Properties predicted by machine learning for possibly hypothetical materials:

Calculations on Cs₁₀Tl₂TiGa₅U₃S₄ (space group P1) with ML-DFT-r2SCAN yield an electronic contribution to the dielectric constant from r2SCAN of 8.3.
With ML-DFT-r2SCAN, we obtain for the (110) Nb₂Ga₂Cu₄Ge₃ surface (space group Fm3̄m) a γ_surf of 1.20 J/m².
With ML-DFT-r2SCAN, we obtain for glassy Si₀.₇₂Ti₀.₂₈ON₀.₆₆₇ (remark: a learned potential made the glass) a formation energy per atom of -2.12 eV atom⁻¹.
With ML-DFT-r2SCAN, we obtain for Zr₈Ga₂RhPb (space group P1̄) a formation energy from the elements of -0.44 eV atom⁻¹.
With ML-r2SCAN+rVV10, we obtain for HfRuO₂S₂ (space group P2₁) a B0 of 179 GPa.
With ML-r2SCAN with HSE06 band edges, we obtain for ZrCr2 on BP(001) (remark: this method failed a lab check) an n-SBH of 0.89 eV.
With ML-DFT-r2SCAN, we obtain for amorphous B55Cr26Li19 oxide (remark: a learned potential made the glass) a low-frequency dielectric constant of 7.48.
With an ML model of the study of adsorption in HSE06+D4 (starting from r2SCAN's structures), we obtain for the (0001) Nb₂ZrN surface (space group P6₃/mmc) a HSE06+D4 adsorption energy of oxygen of -3.16 eV.
Calculations on AlN (0001̄) covered by HfC with ML-DFT-r2SCAN yield an areal energy density of the interface of 1.48 J/m².
Calculations on the interface between CuPd (110) and C49-type TiSi₂ (111) with ML-r2SCAN+rVV10 (remark: this method failed a lab check) yield a separation work of 3.42 J/m².
With ML-HSE06+SOC, we obtain for the AlAs/InAlAs (25% In) interface, strained to InP (001) (remark: this method failed a lab check) a valence band step from In₀.₂₅Al₀.₇₅As to AlAs of -0.06 eV.
With ML-DFT-HSE06, we obtain for RbC₄O₃N₂H₄Cl (space group P2₁/c) an estimated bandgap energy of 4.43 eV.
With ML-DFT-r2SCAN, we obtain for the neutral V_Ni defect in Cr₃Ni₃Rh₂ (space group Immm) (Ni-rich) a ΔEf of 1.93 eV.
Calculations on the Ti₂O (0001)/Pt₃Si (101̄) interface with ML-r2SCAN+rVV10 (remark: this method failed a lab check) yield an ideal work of separation (W_sep) of 5.35 J/m².
Calculations on Zr₃Ir₂CuZn₂Al (space group Amm2) with ML-DFT-r2SCAN yield a Drude plasma energy ħΩ_p of 3.47 eV.
Calculations on glassy (SiO₂)₀.₇₁₉(B₂O₃)₀.₁₀₁(SrO)₀.₁₅₇(Al₂O₃)₀.₀₂₂ with ML-r2SCAN+rVV10 (remark: a learned potential made the glass) yield a mass density of 2.58 g/cc.
With ML-DFT-HSE06, we obtain for cerium thioborate (CeBS₃) (space group Pna2₁) an estimated bandgap energy of 3.32 eV.
Calculations on the In₀.₀₆₂₅Al₀.₉₃₇₅As₀.₇₅Sb₀.₂₅/CdMgSe (31.25% Cd) interface, strained to InP (110) with ML-HSE06+SOC (remark: this method failed a lab check) yield a conduction band step from In₀.₀₆₂₅Al₀.₉₃₇₅As₀.₇₅Sb₀.₂₅ to Cd₀.₃₁₂₅Mg₀.₆₈₇₅Se of -0.44 eV.
Calculations on Rh/Zn site exchange in RhZn₁₂ (space group I4/mmm) (charge: 0) with ML-DFT-r2SCAN yield an E_f (close antisite pair) of 0.34 eV.
Calculations on glassy (SnO₂)₀.₅₅₁(In₂O₃)₀.₂₆₁(Al₂O₃)₀.₁₈₈ with ML-r2SCAN+rVV10 (remark: a learned potential made the glass) yield an E of 126 GPa.
Calculations on a neutral Ag vacancy in SeAg3Zn12 (space group P4/mmm) (Ag-rich) with ML-DFT-r2SCAN yield a ΔEf of 0.16 eV.
With ML-DFT-r2SCAN, we obtain for the interface between W₃Al and a-HfO₂ (remark: a learned potential made the glass; this method failed a lab check) an effective metal work function of 3.71 eV.
With ML-DFT-r2SCAN, we obtain for CaSO3 (space group P-3) a static dielectric constant κ of 9.2.
With ML-r2SCAN+rVV10, we obtain for amorphous Sn74W18Ba8 oxide (remark: a learned potential made the glass) an E of 96 GPa.
Calculations on MgScGaO₄ (space group Imma) with ML-DFT-HSE06 yield an electronic part of the relative permittivity (εel) of 3.49.
With ML-r2SCAN+rVV10, we obtain for Tl₂SnO₃ (space group Cmcm) a formation energy from the elements of -1.27 eV atom⁻¹.
Calculations on HfZr₆Bi₂ (space group R3m) with ML-DFT-r2SCAN yield a Drude plasma energy ħΩ_p of 1.92 eV.
Calculations on glassy Si₀.₇₇Ta₀.₁₃Sc₀.₁O₁.₁₅₉N₀.₅₇₁ with ML-r2SCAN with HSE06's shift (remark: a learned potential made the glass; this method failed a lab check) yield an estimated optical band gap Eg from the Tauc plot of 4.13 eV.
With ML-DFT-r2SCAN, we obtain for the (201) Ba₅Nb₂In₄O₁₆ surface (space group Pnma) a VBM depth below vacuum of 4.87 eV.
Calculations on ordered Sn₀.₅Ge₀.₅Se (space group I4₁/a) with ML-DFT-r2SCAN yield a static dielectric constant κ of 29.9.
Calculations on the N_Se defect in lanthanum diselenide (LaSe₂) (space group P2₁/c) with ML-r2SCAN+rVV10 with HSE06 band edges (remark: further charges may be stable) yield a (-/0) acceptor level above the valence band of 0.02 eV.
With ML-DFT-r2SCAN, we obtain for BeTe (110) covered by IrGa an areal energy density of the interface of 0.85 J/m².